Machine-learning estimates, not calculations

- Al2O3 (space group C2/m), Fe migration by the vacancy mechanism, θ-phase, on Al's site, paired with a vacancy of Al, charge -2: ML-estimated HSE06 migration barrier 2.67 eV
- BN (space group F-43m, no. 216), Pt hopping between interstitial positions, zinc-blende, singly positive: ML-HSE06 migration barrier 1.59 eV
- In2O3 (space group Ia-3), Pd migration by the interstitial mechanism, bixbyite, charge +1: ML-estimated r2SCAN migration barrier 0.69 eV
- GaP, Hf hopping between interstitial positions, singly positive: ML-predicted r2SCAN migration barrier 1.8 eV
- HfO2 (space group Pca21), W migration by the interstitial mechanism, polar orthorhombic, charge +4: ML-r2SCAN migration barrier 2.76 eV
- Ag, migration of the Ta$_{Ag}$–V$_{Ag}$ pair: estimated r2SCAN migration barrier 0.71 eV
- AlN, Mo hopping between interstitial positions, net charge 0: ML-r2SCAN migration barrier 2.45 eV
- ZnTe, Zr hopping between interstitial positions, net charge +4: estimated r2SCAN migration barrier 1.59 eV
- ZrO2 (space group P42/nmc), Se migration by the vacancy mechanism, tetragonal, on O's site, paired with a vacancy of O, charge 0: ML-predicted r2SCAN migration barrier 2.97 eV
- GeO2 (space group P42/mnm), Cr migration by the interstitial mechanism, rutile, charge +4: surrogate r2SCAN migration barrier 1.43 eV
- SnO$_2$ (space group P4$_2$/mnm, no. 136), Br hopping between interstitial positions, rutile, singly positive: estimated r2SCAN migration barrier 0.51 eV
- LaAlO3 (space group R-3c), Ga migration by the interstitial mechanism, rhombohedral, charge +3: ML-predicted r2SCAN migration barrier 1.01 eV
- AlAs, Au hopping between interstitial positions, singly negative: estimated HSE06 migration barrier 0.74 eV
- Cu2O (space group Pn-3m), P migration by the interstitial mechanism, cuprite, charge +5: estimated HSE06 migration barrier 1.51 eV
- Ni, migration of the Be$_{Ni}$–V$_{Ni}$ pair: ML-r2SCAN migration barrier 1.08 eV
- GaAs, migration of the F$_{As}$–V$_{As}$ pair, singly positive: estimated r2SCAN migration barrier 2.52 eV
- SiC (space group F-43m, no. 216), migration of the Nb$_{Si}$–V$_{Si}$ pair, 3C, doubly negative: ML-estimated HSE06 migration barrier 3.87 eV
- WSe$_2$ (space group P6$_3$/mmc, no. 194), Ti hopping between interstitial positions, bulk 2H, doubly positive: ML-predicted HSE06 migration barrier 1.5 eV
- MgO, migration of the Y$_{Mg}$–V$_{Mg}$ pair, singly negative: ML-HSE06 migration barrier 2.79 eV
- TiC (space group Fm-3m, no. 225), F hopping between interstitial positions, rock-salt: estimated r2SCAN migration barrier 2.72 eV
- BAs (space group F-43m, no. 216), migration of the Ba$_{B}$–V$_{B}$ pair, zinc-blende, net charge 0: estimated r2SCAN migration barrier 3.72 eV
- SiGe (space group F-43m), vanadium migration by the interstitial mechanism, ordered zinc-blende, charge +3: surrogate r2SCAN migration barrier 1.34 eV
- InP, Ti hopping between interstitial positions, triply positive: ML-predicted r2SCAN migration barrier 1.66 eV
- GaN (space group P63mc), F migration by the vacancy mechanism, wurtzite, on N's site, paired with a vacancy of N, charge +1: ML-estimated r2SCAN migration barrier 3.81 eV